# ML estimates (not calculations)

tetragonal Gd2LuMg2Si3O11N (No. 82) was studied in ML-DFT (r2SCAN), where its B0 equals 164 GPa.
triclinic La3RhSr (No. 2) was studied in ML-DFT (r2SCAN), where its formation enthalpy equals -0.3 eV atom⁻¹.
Within ML-DFT (r2SCAN), amorphous As22P28Te33S17 (remark: a learned potential made the glass) is found to have a static dielectric constant of 19.
a RhZr gate on HfO2 was studied in ML-DFT (r2SCAN) (remark: a learned potential made the glass; this method failed a lab check), where its metal gate effective work function equals 3.7 eV.